triclinic B2PbSe7Tl4 (space group P-1, no. 2), substitutional bromine impurity at the selenium site by ML-r2SCAN+rVV10 with HSE06 band edges (remark: further charges may be stable) → trap level E_t − E_v (+/0) 1.5 eV
monoclinic B4O9Rb2Si (space group C2, no. 5) by ML-DFT (r2SCAN) → E_f -2.6 eV per atom